# Predictions of a model fitted to DFT for materials that may not exist

At the ML-r2SCAN+rVV10 level, palladium (001) on a zirconium carbide (001) substrate (remark: this method failed a lab check) shows a contact angle of 58 degrees.

According to ML-r2SCAN+rVV10, scandium trialuminide (111) on a dimolybdenum carbide (101) substrate (remark: this method failed a lab check) has a contact angle of 0 degrees.

At the ML-r2SCAN+rVV10 level, cobalt aluminide (110) on a Sr-terminated strontium hafnate (101) substrate (remark: this method failed a lab check) shows a contact angle of 122 degrees.

At the ML-r2SCAN+rVV10 level, bismuth (0001) on a lanthanum aluminate (101̄0) substrate (remark: this method failed a lab check) shows a contact angle of 80 degrees.

At the ML-r2SCAN+rVV10 level, scandium trialuminide (111) on a tungsten trioxide (1̄01) substrate (remark: this method failed a lab check) shows a contact angle of 90 degrees.

According to ML-r2SCAN+rVV10, CuZn (110) on a magnesium silicon nitride (100) substrate (remark: this method failed a lab check) has a contact angle of 84 degrees.

At the ML-r2SCAN+rVV10 level, lead (111) on a CoO-terminated PtCoO₂ (011̄1) substrate (remark: this method failed a lab check) shows a contact angle of 0 degrees.

According to ML-r2SCAN+rVV10, palladium (001) on an yttrium tantalate (1̄11) substrate (remark: this method failed a lab check) has a contact angle of 118 degrees.

At the ML-r2SCAN+rVV10 level, antimony (0001) on a polar orthorhombic hafnia-type zirconia (110) substrate (remark: this method failed a lab check) shows a contact angle of 42 degrees.

According to ML-r2SCAN+rVV10, Fe(110) on KCl(110) (rock salt structure) (remark: this method failed a lab check) has a contact angle of 143 degrees.

At the ML-r2SCAN+rVV10 level, indium (101) on a sodium oxide (110) substrate (remark: this method failed a lab check) shows a contact angle of 26 degrees.

According to ML-r2SCAN+rVV10, lanthanum (111) on a palladium silicide (112̄1) substrate (remark: this method failed a lab check) has a contact angle of 1 degrees.

At the ML-r2SCAN+rVV10 level, iridium (111) on a Co-terminated cobalt monosilicide (111) substrate (remark: this method failed a lab check) shows a contact angle of 65 degrees.

At the ML-r2SCAN+rVV10 level, lithium (110) on a lithium niobate (112̄0) substrate (remark: this method failed a lab check) shows a contact angle of 0 degrees.

According to ML-r2SCAN+rVV10, CuZn (110) on an indium tantalate (010) substrate (remark: this method failed a lab check) has a contact angle of 106 degrees.

According to ML-r2SCAN+rVV10, calcium (001) on a Ti-terminated Ti₂SC (0001) substrate (remark: this method failed a lab check) has a contact angle of 0 degrees.

At the ML-r2SCAN+rVV10 level, rhodium (111) on an ε-TaN-type tantalum nitride (112̄0) substrate (remark: this method failed a lab check) shows a contact angle of 83 degrees.

According to ML-r2SCAN+rVV10, gallium (010) on a lithium gallate (100) substrate (remark: this method failed a lab check) has a contact angle of 73 degrees.

According to ML-r2SCAN+rVV10, antimony (0001) on a titanium carbide (110) substrate (remark: this method failed a lab check) has a contact angle of 0 degrees.

According to ML-r2SCAN+rVV10, palladium (001) on a V-terminated trivanadium silicide (111) substrate (remark: this method failed a lab check) has a contact angle of 0 degrees.

According to ML-r2SCAN+rVV10, Sn(100) on IrSi(011) (MnP structure) (remark: this method failed a lab check) has a contact angle of 0 degrees.

At the ML-r2SCAN+rVV10 level, indium (101) on a diplatinum silicide (101) substrate (remark: this method failed a lab check) shows a contact angle of 1 degrees.

According to ML-r2SCAN+rVV10, CoAl(110) on SiO2(100) (rutile structure) (remark: this method failed a lab check) has a contact angle of 151 degrees.

According to ML-r2SCAN+rVV10, CuZn (110) on a magnesium fluoride (100) substrate (remark: this method failed a lab check) has a contact angle of 146 degrees.